These calculated values have been blurred a little, so none is exact

approximate hybrid DFT (HSE06) predicts that Si on Ge's site next to interstitial H in diamond-cubic Ge in Fd-3m has a binding energy (> 0 is attractive) for neutral defects of -0.07 eV.

approximate hybrid DFT (HSE06) predicts that the V_{B}–H_{i} pair in zinc-blende BAs has a binding energy (> 0 is attractive) for neutral defects of 2.86 eV.

approximate hybrid DFT (HSE06) gives interstitial C next to interstitial H in C in Fd-3m a binding energy (> 0 is attractive) for C_{i}^0 + H_{i}^0 → (C_{i}–H_{i})^0 of 4.17 eV.

approximate hybrid DFT (HSE06) gives the Ba_{Hf}–W_{Hf} pair in monoclinic HfO2 a binding energy (> 0 is attractive) for Ba_{Hf}^-2 + W_{Hf}^0 → (Ba_{Hf}–W_{Hf})^-2 of 0.27 eV.

approximate hybrid DFT (HSE06) predicts that the Ge_{Y}–V_{O} pair in cubic Y2O3 in Ia-3 has a binding energy (> 0 is attractive) for neutral defects of 2.33 eV.

approximate hybrid DFT (HSE06) predicts that C on Si's site next to F on O's site in α-quartz SiO2 in P3221 has a binding energy (> 0 is attractive) for C_{Si}^0 + F_{O}^-1 → (C_{Si}–F_{O})^-1 of 0.88 eV.

approximate hybrid DFT (HSE06) predicts that the Al_{Si}–Ge_{Si} pair in 4H-SiC in P6_3mc has a binding energy (> 0 is attractive) for Fermi level at the valence band maximum of -0.11 eV.

approximate hybrid DFT (HSE06) gives the Mg_{Zn}–H_{i} pair in InGaZnO4 in P2/m (ordered mixed crystal) a binding energy (> 0 is attractive) for Mg_{Zn}^0 + H_{i}^+1 → (Mg_{Zn}–H_{i})^+1 of -0.25 eV.

approximate hybrid DFT (HSE06) gives the As_{N}–V_{Ga} pair in wurtzite GaN in P6_3mc (remark: As_N–v_Ga(0) can rearrange into a lower defect; As_N–v_Ga can rearrange into a lower defect) a binding energy (> 0 is attractive) for Fermi level at the valence band maximum of 3.17 eV.

approximate hybrid DFT (HSE06) gives N on O's site next to interstitial Cu in alpha-Al2O3 in R-3c a binding energy (> 0 is attractive) for N_{O}^-1 + Cu_{i}^+1 → (N_{O}–Cu_{i})^0 of 0.8 eV.

approximate hybrid DFT (HSE06) gives the Mg_{B}–O_{N} pair in hexagonal BN a binding energy (> 0 is attractive) for Fermi level in the middle of the gap of 3.19 eV.

approximate hybrid DFT (HSE06) gives the Al_{Zn}–V_{Zn} pair in zinc-blende ZnSe a binding energy (> 0 is attractive) for Al_{Zn}^+1 + V_{Zn}^-2 → (Al_{Zn}–V_{Zn})^-1 of 0.88 eV.

approximate hybrid DFT (HSE06) gives the W_{Hf}–V_{Hf} pair in ordered Hf0.5Zr0.5O2 in Pc (ordered mixed crystal) (remark: W_Hf–v_Hf can rearrange into a lower defect; v_Hf can rearrange into a lower defect; a level of W_Hf–v_Hf may be missing) a binding energy (> 0 is attractive) for W_{Hf}^+2 + V_{Hf}^-4 → (W_{Hf}–V_{Hf})^-2 of 1.83 eV.

approximate hybrid DFT (HSE06) predicts that the Ge_{Si}–Mg_{Si} pair in β-Si3N4 (remark: the host may rearrange around Ge_Si–Mg_Si(+1)) has a binding energy (> 0 is attractive) for Ge_{Si}^0 + Mg_{Si}^0 + h⁺ → (Ge_{Si}–Mg_{Si})^+1 of -0.12 eV.

approximate hybrid DFT (HSE06) gives the B_{Si}–N_{O} pair in zircon-type HfSiO4 a binding energy (> 0 is attractive) for B_{Si}^-1 + N_{O}^-1 → (B_{Si}–N_{O})^-2 of -0.4 eV.

approximate hybrid DFT (HSE06) gives the Na_{Ca}–Na_{Ca} pair in CaF2 in Fm-3m a binding energy (> 0 is attractive) for Na_{Ca}^0 + Na_{Ca}^0 → (Na_{Ca}–Na_{Ca})^0 of 0.29 eV.

approximate hybrid DFT (HSE06) gives the C_{Si}–C_{Si} pair in diamond cubic Si a binding energy (> 0 is attractive) for C_{Si}^0 + C_{Si}^0 + e⁻ → (C_{Si}–C_{Si})^-1 of -0.89 eV.

approximate hybrid DFT (HSE06) gives the Cl_{S}–V_{Mo} pair in molybdenite (MoS2) in P6_3/mmc a binding energy (> 0 is attractive) for neutral defects of 2.31 eV.

approximate hybrid DFT (HSE06) gives the F_{O}–Ga_{Mg} pair in MgO in Fm-3m a binding energy (> 0 is attractive) for Fermi level at the valence band maximum of -0.43 eV.

approximate hybrid DFT (HSE06) gives the C_{N}–Ca_{Al} pair in w-AlN a binding energy (> 0 is attractive) for C_{N}^0 + Ca_{Al}^-1 → (C_{N}–Ca_{Al})^-1 of 0.84 eV.

approximate hybrid DFT (HSE06) gives the Li_{Ga}–S_{O} pair in beta-Ga2O3 a binding energy (> 0 is attractive) for Li_{Ga}^-2 + S_{O}^+2 → (Li_{Ga}–S_{O})^0 of 1.93 eV.

approximate hybrid DFT (HSE06) predicts that Ga on Zn's site next to a vacancy of Zn in wurtzite ZnO in P63mc has a binding energy (> 0 is attractive) for neutral defects of 2.24 eV.

approximate hybrid DFT (HSE06) predicts that the Si_{La}–O_{i} pair in A-type La2O3 has a binding energy (> 0 is attractive) for neutral defects of 2.72 eV.

approximate hybrid DFT (HSE06) gives F on O's site next to Sc on Zr's site in monoclinic ZrO2 in P21/c a binding energy (> 0 is attractive) for F_{O}^+1 + Sc_{Zr}^-1 → (F_{O}–Sc_{Zr})^0 of 0.2 eV.

approximate hybrid DFT (HSE06) predicts that the B_{Be}–V_{Be} pair in wurtzite BeO in P6_3mc has a binding energy (> 0 is attractive) for neutral defects of 7.88 eV.

approximate hybrid DFT (HSE06) predicts that the V_{Sr}–V_{Sr} pair in tetragonal SrTiO3 in I4/mcm (remark: sensitive to the host's soft mode; the perfect host can distort, which the reference lacks; the host may rearrange around v_Sr–v_Sr(0); the host may rearrange around v_Sr(0)) has a binding energy (> 0 is attractive) for neutral defects of 0.47 eV.

approximate hybrid DFT (HSE06) gives the F_{O}–V_{In} pair in bixbyite In2O3 in Ia-3 (remark: the host may rearrange around F_O–v_In(+1)) a binding energy (> 0 is attractive) for Fermi level in the middle of the gap of 0.84 eV.

approximate hybrid DFT (HSE06) predicts that the Si_{In}–V_{As} pair in CuAu-type In0.5Ga0.5As (ordered mixed crystal) (remark: the host may rearrange around Si_In–v_As(0)) has a binding energy (> 0 is attractive) for Si_{In}^+1 + V_{As}^+1 + 2 e⁻ → (Si_{In}–V_{As})^0 of -0.25 eV.

approximate hybrid DFT (HSE06) gives the Sb_{Si}–H_{i} pair in zinc-blende Si0.5Ge0.5 (ordered mixed crystal) (remark: Sb_Si–H_i can rearrange into a lower defect) a binding energy (> 0 is attractive) for Sb_{Si}^+1 + H_{i}^+1 → (Sb_{Si}–H_{i})^+2 of -0.62 eV.

approximate hybrid DFT (HSE06) predicts that the Cu_{Ga}–O_{As} pair in cubic GaAs has a binding energy (> 0 is attractive) for Cu_{Ga}^-1 + O_{As}^+1 → (Cu_{Ga}–O_{As})^0 of 1.41 eV.

approximate hybrid DFT (HSE06) gives the S_{P}–V_{P} pair in zinc-blende GaP (remark: S_P–v_P(-2) can rearrange into a lower defect; S_P–v_P can rearrange into a lower defect; v_P(-3) can rearrange into a lower defect; v_P can rearrange into a lower defect; a lower state of v_P(-3) may be missing) a binding energy (> 0 is attractive) for S_{P}^+1 + V_{P}^-3 → (S_{P}–V_{P})^-2 of 1.22 eV.

approximate hybrid DFT (HSE06) predicts that the Hf_{Al}–Sr_{La} pair in rhombohedral perovskite LaAlO3 has a binding energy (> 0 is attractive) for Hf_{Al}^+1 + Sr_{La}^+1 → (Hf_{Al}–Sr_{La})^+2 of -0.08 eV.